Output of a DFT surrogate for real and hypothetical materials (not first-principles results)

We ran ML-r2SCAN on amorphous Si77Sc23 oxynitride with 10% N (remark: a learned potential made the glass) and found that its predicted electronic gap counting tail states is 3.66 eV. When a-Si21.3Sc17.4O46.6N14.7 is calculated with ML-r2SCAN (remark: a learned potential made the glass), the predicted electronic gap counting tail states is 3.29 eV.